TiGe3O8 (Cmmm, No. 65) was studied in ML-HSE06 with spin-orbit coupling, where its estimated energy band gap equals 3.46 eV.
Within ML-r2SCAN+rVV10, Er2GeBr2 (P-3m1, No. 164) (remark: 4f levels left out) is found to have an estimated energy band gap of 0.25 eV.
SrLa3Zn4 (P4/mmm, No. 123) was studied in ML-r2SCAN meta-GGA, where its K_0 equals 42.7 GPa.
Within an ML model of a dielectric-dependent hybrid + spin-orbit coupling, the junction between Sr0.5Ba0.5TiO3 and LaIn0.75Al0.25O3 on SrTiO3(001) (remark: this method failed a lab check) is found to have a conduction band lineup (second layer measured from the first layer) of 2.02 eV.
Within ML-r2SCAN meta-GGA, Ra3GaSb3(0001) (P63/m, No. 176) is found to have a surface energy of 0.33 J m-2.
Gd2YAl3O9 (Pnma, No. 62) was studied in ML-HSE06 hybrid DFT, where its static dielectric constant ε_0 equals 18.3.
Within ML-r2SCAN with HSE06 band edges, the HfNi2Si2/AlGaAs2(110) metal-semiconductor junction (remark: this method failed a lab check) is found to have an electron Schottky barrier of 0.87 eV.
Within ML-r2SCAN+rVV10 with HSE06 band edges, the PdBi2/single-layer gallium selenide contact (remark: this method failed a lab check) is found to have an electron Schottky barrier of 0.51 eV.